These calculated values have been blurred a little, so none is exact

compound, space group, system, method, transition level above valence band (-1/-2) [eV]
monoclinic HfO2, P21/c, Ca on Hf's site next to W on Hf's site, approximate hybrid DFT (HSE06), 3.7